In place of calculations or measurements, all entries below give a machine-learned model's estimate of what the named method would yield. Some random noise has been added.

Based on ML-DFT-r2SCAN, the energy of segregation (dopant at the optimal interface site minus dopant in the semiconductor) for the rhodium dioxide/germanium(111) interface with the Se-on-Ge substitution (remark: an idealized interface) is estimated at -2.2 eV.
The ML-DFT-HSE06 functional places the incremental binding energy (separate cluster and interstitial minus the combined complex, all neutral) for the complex formed when an extra Nb atom between lattice sites joins the SeV complex in α-Ge at 2.4 eV.
For the total vacancy-dopant binding energy of the Ge2Sn2V complex in Si-I (remark: all defects neutral), ML-DFT-HSE06 yields 2.8 eV.
Evaluating the work of separation (relaxed separated slabs minus the joined interface, per unit area, with the impurity on its preferred side) for the interface between tungsten(110) and thorium dioxide (111) containing O at 5.5 atoms per nm² (remark: not checked against measurements) with ML-DFT-r2SCAN gives 0.9 J/m².
The ML-DFT-HSE06 functional places the pairing energy (isolated defects minus complex) for neutral defects for the Mg_{Si}–Feᵢ complex in Si (silicon) at 2.0 eV.
For the binding energy (positive if they attract) (between neutral defects) of Zr in an interstitial position neighboring Hf in an interstitial position in zinc-blende Si$_{0.5}$Ge$_{0.5}$ (ordered arrangement of the alloy atoms), ML-DFT-HSE06 yields 1.7 eV.
Note on the BaGe$_6$/silicon(110) interface with As occupying one Si site (remark: an idealized interface): best-site segregation energy with ML-DFT-r2SCAN is -1.2 eV.
